Estimates for ideal, clean interfaces

ML-estimated r2SCAN+rVV10 predicts that P3m1 CuScS2(11-20) deposited on Cmcm CaPtO3(011) has a separation work of 1.73 J m-2.

ML-estimated r2SCAN+rVV10 predicts that P63/mmc SrIn2P2(0001) on P-3m1 TiS2(0001) has a separation work of 1.22 J m-2.

ML-estimated r2SCAN+rVV10 gives P2_1/m Zn3Mo2O9(101) deposited on P6_3mc cadmium sulfide (11-20) a separation work of 0.51 J m-2.

ML-estimated r2SCAN+rVV10 gives cerium(111) in contact with CuAl2-structured ditungsten boride (101) (remark: this method has passed no lab check, and failed one on pairs that react) an ideal work of separation (W_sep) of 4 J m-2.

ML-estimated r2SCAN+rVV10 predicts that R-3m PtTe(0001) on P6/mmm YCu5(10-10) has a separation work of 1.76 J m-2.

ML-estimated r2SCAN+rVV10 gives Fm-3m platinum(111) deposited on P4/mmm SrNb4O6(001) a separation work of 2.2 J m-2.

ML-estimated r2SCAN+rVV10 gives Pm-3m YZn(100) deposited on P-3m1 hafnium ditelluride (0001) a separation work of 1.68 J m-2.

ML-estimated r2SCAN+rVV10 predicts that P6_3/mmc Pt2Si3(0001) deposited on P4_2/mnm iron(II) fluoride (001) (remark: this method failed a lab check: work of separation) has a separation work of 1.45 J m-2.

ML-estimated r2SCAN+rVV10 predicts that R32 nickel subsulfide (10-11) deposited on Pnma calcium stannate (010) (remark: this method failed a lab check: work of separation) has a separation work of 1.42 J m-2.

ML-estimated r2SCAN+rVV10 predicts that Fdd2 Ag2O3(010) on R-3c Ga2O3(01-12) has a separation work of 1.77 J m-2.

ML-estimated r2SCAN+rVV10 predicts that P6_3/mcm Zr5Al3C(10-10) deposited on F-43m titanium cobalt antimonide (110) (remark: this method failed a lab check: work of separation) has a separation work of 2.92 J m-2.

ML-estimated r2SCAN+rVV10 gives F-43m ZnS(100) on I41/a CaMoO4(001) a separation work of 0.81 J m-2.

ML-estimated r2SCAN+rVV10 gives P63/mmc CrSb(10-10) on P-3m1 La2O2Se(01-11) (remark: this method failed a lab check: work of separation) a separation work of 0.56 J m-2.

ML-estimated r2SCAN+rVV10 predicts that Fm-3m aluminum(100) deposited on I4_1/amd yttrium phosphate (110) (remark: this method failed a lab check: work of separation) has a separation work of 0.58 J m-2.

ML-estimated r2SCAN+rVV10 predicts that P-42_1c tetrapalladium sulfide (001) deposited on I4/mmm strontium peroxide (001) (remark: this method failed a lab check: work of separation) has a separation work of 1.13 J m-2.

ML-estimated r2SCAN+rVV10 predicts that Pm-3m HoTl(110) on F-43m CdSe(110) (remark: this method failed a lab check: work of separation) has a separation work of 1.36 J m-2.

ML-estimated r2SCAN+rVV10 predicts that I4/m Hf5Te4(100) deposited on Fd-3m YIr2(110) has a separation work of 2.73 J m-2.

ML-estimated r2SCAN+rVV10 gives Pnma strontium carbonate (101) deposited on Pnna GeAsSe(001) a separation work of 0.26 J m-2.

ML-estimated r2SCAN+rVV10 gives R-3m NaHoS2(10-14) deposited on Ibam silicon disulfide (100) a separation work of 0.17 J m-2.

ML-estimated r2SCAN+rVV10 predicts that Fm-3m rhodium(100) deposited on I4_1/amd dimolybdenum nitride (001) has a separation work of 4.31 J m-2.

ML-estimated r2SCAN+rVV10 gives P-3m1 Zr5Te6(10-10) deposited on P4/n strontium bromide (100) (remark: this method failed a lab check: work of separation) a separation work of 0.77 J m-2.

ML-estimated r2SCAN+rVV10 predicts that I4/mmm barium orthostannate (001) deposited on I-4 zinc gallium telluride (100) has a separation work of 0.33 J m-2.

ML-estimated r2SCAN+rVV10 gives I4/mmm strontium orthotitanate (001) deposited on R-3m potassium lanthanum sulfide (10-14) a separation work of 0.64 J m-2.

ML-estimated r2SCAN+rVV10 predicts that Fm-3m cobalt disilicide (111) deposited on I4/mmm bismuth oxyselenide (101) (remark: this method failed a lab check: work of separation) has a separation work of 1.32 J m-2.